formula & functional & electron barrier [eV] \\
\hline
Mo (110) on top of wurtzite-type GaN (11−20) & ML-r2SCAN+rVV10 with HSE06 band edges & 1.01 \\